BaMgNBr [R-3m], (01-18) surface by ML-r²SCAN+rVV10 → VBM depth below vacuum 3.3 eV
Sn4Se3S5 [P3m1], (11-20) surface by ML-r²SCAN+rVV10 → VBM depth below vacuum 6.0 eV
Ca₂Hg(BO₃)₂(001) slab [Pbca, no. 61] by ML-DFT-r2SCAN → VBM depth below vacuum 5.8 eV
RbSn(321) slab [Pm-3m, no. 221] by ML-DFT-r2SCAN → VBM depth below vacuum 2.3 eV
Sr₂CaB₆O₁₂(01-15) slab [R-3, no. 148] by ML-DFT-r2SCAN → VBM depth below vacuum 6.2 eV
Ca₃Zr₃Bi₂Ru₂O₁₉(10-1) slab [C2/c, no. 15] by ML-DFT-r2SCAN → VBM depth below vacuum 5.9 eV
Y₂Sc₂Te₃Se₂O₂(011) slab [P-1, no. 2] by ML-DFT-r2SCAN → VBM depth below vacuum 5.2 eV
LiI(001) slab [I4/mmm, no. 139] by ML-r²SCAN+rVV10 → VBM depth below vacuum 6.5 eV
Cs₆Ti₂O₇(101) slab [P2₁/c, no. 14] by ML-DFT-r2SCAN → VBM depth below vacuum 3.2 eV
Na4Ca3AlPN6 [P2/m], (20-1) surface by ML-DFT-r2SCAN → VBM depth below vacuum 2.1 eV
scheelite-type CeVO₄(100) slab by ML-r²SCAN+D4 → VBM depth below vacuum 4.3 eV
Ba₂HF₃(111) slab [Pn-3m, no. 224] by ML-DFT-r2SCAN → VBM depth below vacuum 4.8 eV
Cs₂ZrTe₃(100) slab [P2₁/c, no. 14] by ML-DFT-r2SCAN → VBM depth below vacuum 2.5 eV
Zn₂CaTeO₆(100) slab [C2/c, no. 15] by ML-r²SCAN+U → VBM depth below vacuum 6.3 eV
TbAuO₃(310) slab [Cmc2₁, no. 36] by ML-r²SCAN+U (remark: 4f levels left out) → VBM depth below vacuum 5.8 eV
Ca₂Ag₃TaO₆(010) slab [C2/m, no. 12] by ML-DFT-r2SCAN → VBM depth below vacuum 4.7 eV